## CZSiS (C2/m, no. 12)
ML-HSE results
estimated E_gap: 2.39 eV

## Tb2LiKO4 (R3m, no. 160)
ML-HSE results
remark: 4f levels left out
estimated E_gap: 5.33 eV

## Mo2Tb2Ba2As6I2O19 (R3, no. 146)
ML-HSE results
remark: 4f levels left out
estimated E_gap: 2.59 eV

## IrYCl6 (R-3m, no. 166)
ML-GW (G0W0@r2SCAN) results
estimated E_gap: 4.37 eV

## Tl2Te5 (P312, no. 149)
ML-HSE results
estimated E_gap: 0.57 eV

## Ga8SbP7 (C2, no. 5)
ML-HSE results
estimated E_gap: 1.79 eV

## Ga2As2WO10 (Amm2)
ML-HSE results
estimated E_gap: 3.30 eV

## distrontium silicate (P-3m1, no. 164)
ML-HSE results
estimated E_gap: 5.13 eV